A fitted model's guesses for materials that may not exist (not first-principles results).

When Na$_2$PtO$_2$ (011) with a LaCu$_2$ (0001) overlayer is calculated with ML-r²SCAN+rVV10 with HSE06 band edges (remark: this method failed a lab check), the n-type SBH is 1.37 eV. When S at infinite dilution in hexagonal elemental silver in No. 194 is calculated with ML-r2SCAN, the heat of solution ΔH$_{sol}$ from the pure element is 0.35 eV. When Pm-3m VTc(110) on Fd-3m La2Hf2O7(110) is calculated with ML-r²SCAN+rVV10 with HSE06 band edges (remark: this method failed a lab check), the n-type SBH is 2.08 eV. When Zn3Ru4Pb4Au in P63 is calculated with ML-r2SCAN, the predicted bandgap is 0.00 eV. When triclinic Sr$_4$Li$_6$BeIr$_2$O$_{14}$ in No. 2 is calculated with ML-r2SCAN, the electron effective mass m* is 8.8 m₀. When triclinic ScAl$_2$Ga$_3$S$_9$ in No. 2 is calculated with ML-r²SCAN+rVV10 (remark: without LO-TO splitting), the highest optical phonon frequency at Γ is 464 cm-1. We ran an ML model of a dielectric-dependent hybrid + spin-orbit coupling on β-AlIn0.25Ga0.75O3/β-Al1.5Ga0.5O3 on β-Al0.75Ga1.25O3(−201) (remark: this method failed a lab check) and found that its conduction-band offset (second layer minus the first layer) is 0.64 eV. When the (102) surface of Fe3B in Pnma is calculated with ML-PBEsol, the E$_{surf}$ is 3.19 J m⁻². When the (114) facet of orthorhombic Ti$_5$WRu$_6$ in No. 71 is calculated with ML-r2SCAN, the E$_{surf}$ is 2.89 J m⁻². We ran ML-r²SCAN+rVV10 on the Cu$_3$Au (111)/ML MoTe$_2$ junction and found that its work of adhesion W$_{adh}$ for rigid separation is 0.89 J m⁻². When a film of hexagonal GaN (11-20) on BaTe (100) is calculated with ML-r²SCAN+rVV10 with HSE06 band edges, the valence-band offset (film minus the substrate) is -1.03 eV. When amorphous Ge$_{0.46}$Si$_{0.17}$Se$_{0.17}$Te$_{0.14}$Sb$_{0.06}$ is calculated with ML-HSE06 (remark: a learned potential made the glass), the predicted electronic gap not counting tail states is 1.50 eV. We ran ML-r²SCAN+rVV10 on amorphous Al51B23Zr22Si4 oxynitride with 38% N (remark: a learned potential made the glass) and found that its Young's modulus is 146 GPa. When monoclinic TaBi$_6$Ir$_2$O$_{15}$ in No. 4 is calculated with ML-r²SCANh, the ε$_s$ is 40.4. When the interface between Ni (001) and Ta$_2$C (01−11) (anti-CdI2 type) is calculated with ML-r²SCAN+rVV10 (remark: this method failed a lab check), the W$_{sep}$ is 4.52 J m⁻². When tetragonal Tl$_4$V$_2$GaBiO$_{10}$ in No. 104 is calculated with ML-r²SCAN, quasi-harmonic to first order, the r2SCAN-calculated average linear thermal expansivity at T = 300 K is 12.0 10⁻⁶/K. When triclinic MgBa$_4$O$_4$(PO$_4$)$_4$ in No. 2 is calculated with ML-r²SCAN+U, the formation enthalpy is -2.51 eV/atom. When LaOCl (001) with a TiSe$_2$ (0001) overlayer is calculated with ML-r²SCAN+rVV10 with HSE06 band edges (remark: this method failed a lab check), the n-type SBH is 3.14 eV. We ran ML-HSE06 on orthorhombic BaYCuS$_3$ in No. 62 and found that its predicted bandgap is 2.00 eV. When amorphous silicon calcium oxynitride (Ca/(Si+Ca) = 0.21, N/(N+O) = 0.57) is calculated with ML-r2SCAN (remark: a learned potential made the glass), the static relative permittivity ε$_r$ is 8.8. We ran ML-r²SCAN+rVV10 on monoclinic Na$_3$BiF$_6$ in No. 14 and found that its G is 19.5 GPa. When the neutral O vacancy (VO) in monoclinic BiCoSnO$_5$ in No. 15 (O-rich chemical potentials) is calculated with ML-r²SCAN+U, the E$_f$ is 2.65 eV. We ran ML-r²SCAN+rVV10 on the (111) facet of triclinic K$_3$SiSe$_3$ in No. 2 and found that its E$_{surf}$ is 0.32 J m⁻². We ran ML-r²SCAN+rVV10 with HSE06 band edges on monolayer ZrS2 on Re(10-10) (remark: this method failed a lab check) and found that its n-type SBH is 0.69 eV. When BaCoV2O8 in P-3 is calculated with ML-r²SCAN+U, the electron effective mass m* is 17.3 m₀. When the Co (10-10)/ML PtS$_2$ junction is calculated with ML-r²SCAN+rVV10, the work of adhesion W$_{adh}$ for rigid separation is 2.06 J m⁻². We ran ML-r²SCAN and r²SCAN+rVV10 on orthorhombic BaSc$_2$Te$_4$ in No. 63 and found that its high-frequency dielectric constant is 9.7. When the (11-23) facet of rhombohedral Mn$_3$PdPt$_7$ in No. 166 is calculated with ML-r2SCAN, the work function Φ is 4.98 eV. When an YNi/AlGaSb$_2$ (110) Schottky contact is calculated with ML-r2SCAN, the specific interface energy γ$_i$ is -0.71 J m⁻². We ran ML-r²SCAN+U on MgVO3 in Pnma (remark: without LO-TO splitting) and found that its highest optical phonon frequency at Γ is 777 cm-1. When tetragonal Hf$_2$ZrSiO$_8$ in No. 82 is calculated with ML-r2SCAN (remark: without LO-TO splitting), the highest optical phonon frequency at Γ is 836 cm-1. When orthorhombic Hg$_2$Ca$_2$Te$_3$S in No. 25 is calculated with ML-r²SCAN+rVV10, the G is 13.0 GPa.